Surrogate-model predictions

NaF(001)–Y(0001) interface
functional: surrogate r2SCAN+rVV10
remark: this method failed a lab check: a work of adhesion's change between two substrates
work of separation: 0.56 J/m²

YSb(100) [Fm-3m] with a HfRu(110) [Pm-3m] overlayer
functional: surrogate r2SCAN+rVV10
work of separation: 2.23 J/m²

I-4 Zr3Te(100) on Fm-3m Co2FeSi(100)
functional: surrogate r2SCAN+rVV10
work of separation: 3.66 J/m²

HfSiO₄(100)–CuPd(110) interface
functional: surrogate r2SCAN+rVV10
remark: this method failed a lab check: a work of adhesion's change between two substrates
work of separation: 1.02 J/m²

Ho(0001) [P6₃/mmc] with a Ti₅Si₃(0001) [P6₃/mcm] overlayer
functional: surrogate r2SCAN+rVV10
work of separation: 3.15 J/m²

TiSi(210) [Pnma] with a Fe₂B(001) [I4/mcm] overlayer
functional: surrogate r2SCAN+rVV10
work of separation: 4.19 J/m²

AlNbO₄(001) [C2/m] with a ZnS(10-10) [P6₃mc] overlayer
functional: surrogate r2SCAN+rVV10
work of separation: 0.55 J/m²

Ti₂C(110) [Fd-3m] with a Fe(110) [Im-3m] overlayer
functional: surrogate r2SCAN+rVV10
work of separation: 3.65 J/m²

Au(111) [Fm-3m] with a NbN(10-11) [P-6m2] overlayer
functional: surrogate r2SCAN+rVV10
work of separation: 3.32 J/m²

Pd(110) [Fm-3m] with a NbSi₂(0001) [P6₂22] overlayer
functional: surrogate r2SCAN+rVV10
work of separation: 4.26 J/m²

P4/mmm CuAu(101) on I4/mcm Nb5Ge3(211)
functional: surrogate r2SCAN+rVV10
work of separation: 2.99 J/m²

MoC(10−11)–Pb(001) interface
functional: surrogate r2SCAN+rVV10
remark: this method has passed no lab check, and failed one on pairs that react
work of separation: 1.8 J/m²